Surrogate-model predictions

crystal & functional & remark & work of separation [J/m²] \\
\hline
I4/mmm Pa(110)/Cmcm FeAl$_{6}$(001) stack & surrogate r2SCAN+rVV10 & - & 3.21 \\
Pm$\bar{3}$m MgAu(110)/Fm$\bar{3}$m LaMg$_{3}$(110) stack & surrogate r2SCAN+rVV10 & - & 1.91 \\
Fm$\bar{3}$m NdTe(100)/F$\bar{4}$3m GaSb(110) stack & surrogate r2SCAN+rVV10 & this method failed a lab check: work of separation & 0.84 \\
P4/mmm CoPt(100)/Pm$\bar{3}$n W(111) stack & surrogate r2SCAN+rVV10 & - & 5.74 \\
Pm$\bar{3}$m HfIr$_{3}$(111)/Fd$\bar{3}$m ScNi$_{2}$(111) stack & surrogate r2SCAN+rVV10 & - & 4.81 \\
Pna2$_{1}$ CdP$_{2}$(100)/P4$_{1}$2$_{1}$2 MgAs$_{4}$(100) stack & surrogate r2SCAN+rVV10 & - & 0.82 \\
Pnma PdGe(011) on Pm-3m PdCu3(100) & surrogate r2SCAN+rVV10 & - & 2.65 \\
I4$_{1}$/amd Mo$_{2}$N(101)/I4/mmm ZrH$_{2}$(101) stack & surrogate r2SCAN+rVV10 & - & 3.06 \\
P6/mmm ZrB$_{2}$(10$\bar{1}$1)/P2/c ZnWO$_{4}$(010) stack & surrogate r2SCAN+rVV10 & this method failed a lab check: work of separation & 1.44 \\
Fm-3m TiC(100) on P63/mmc NiSb(10-11) & surrogate r2SCAN+rVV10 & - & 2.1 \\
P6$_{3}$mc ZnO(0001)B/Fm$\bar{3}$m HgF$_{2}$(111) stack & surrogate r2SCAN+rVV10 & - & 1.9 \\
P6$_{3}$/mcm Zr$_{5}$Si$_{3}$(0001)/F$\bar{4}$3m GaAs(111)B stack & surrogate r2SCAN+rVV10 & this method failed a lab check: work of separation & 2.81 \\
Im-3m Li(111) on Pmc21 AlGaN2(100) [wurtzite (11-20)] & surrogate r2SCAN+rVV10 & this method failed a lab check: work of separation & 1.89 \\
AgMg(110)–ZrO2-terminated BaZrO$_{3}$(001) interface & surrogate r2SCAN+rVV10 & this method failed a lab check: a work of adhesion's change between two substrates & 0.93 \\
P6$_{3}$/mmc NiSb(10$\bar{1}$1)/Pm$\bar{3}$m Pd$_{3}$Sn(100) stack & surrogate r2SCAN+rVV10 & - & 3.22 \\
Fddd Sc2Te3(001) on Cmc21 Sr2Nb2O7(010) & surrogate r2SCAN+rVV10 & - & 0.76 \\
R$\bar{3}$m KTbS$_{2}$(10$\bar{1}$4)/Pnma BaH$_{2}$(100) stack & surrogate r2SCAN+rVV10 & - & 0.87 \\
I4/mmm MoSi$_{2}$(110)/Fd$\bar{3}$m YRh$_{2}$(111) stack & surrogate r2SCAN+rVV10 & - & 3.45 \\
AgMg(110)–Si$_{2}$N$_{2}$O(010) interface & surrogate r2SCAN+rVV10 & this method failed its lab check & 1.65 \\
Pna2$_{1}$ BeSiN$_{2}$(100)/P6$_{3}$/mmc SrIn$_{2}$P$_{2}$(0001) stack & surrogate r2SCAN+rVV10 & - & 1.97 \\
C2/m Ni$_{3}$Sn$_{4}$(20$\bar{1}$)/I4/mmm La$_{2}$O$_{2}$Te(101) stack & surrogate r2SCAN+rVV10 & this method failed a lab check: work of separation & 0.99 \\
P6/mmm ThNi$_{2}$(10$\bar{1}$1)/Fm$\bar{3}$m DyH$_{2}$(110) stack & surrogate r2SCAN+rVV10 & - & 1.96 \\
Im$\bar{3}$m Na(100)/Pm$\bar{3}$m LuMg(100) stack & surrogate r2SCAN+rVV10 & - & 0.91 \\
Fm-3m TaC(100) on Fm-3m NdSb(100) & surrogate r2SCAN+rVV10 & - & 1.28 \\